* Cl6 Na1 Os1 [C2/m, monoclinic]: ML-r²SCAN+rVV10 effective mass of electrons 6 m_0
* Ca2NdPN4 [Pc]: ML-r2SCAN enthalpy of formation -1.3 eV/atom
* B14 Cd1 H10 N6 S2 [Fdd2, orthorhombic]: ML-r²SCAN+rVV10 bulk modulus K 26 GPa
* amorphous Al0.43Se0.39Sb0.18: ML-r²SCAN+rVV10 (remark: a learned potential made the glass) E_form -0.6 eV/atom
* amorphous S0.68Sb0.32: ML-r²SCAN+D3 (remark: a learned potential made the glass) E_form -0.1 eV/atom
* Au1 Ti1 [P4/nmm, tetragonal], (001) face: ML-r2SCAN ΔE_O* (r2SCAN) 0.3 eV
* amorphous Ge81Al15Sc4 oxynitride with 9% N: ML-HSE06 (remark: a learned potential made the glass) estimated bandgap energy with band tails included 4.1 eV
* Ba2 Co1 Pd6 Si1 [R-3m, rhombohedral]: ML-r2SCAN bulk modulus K 92 GPa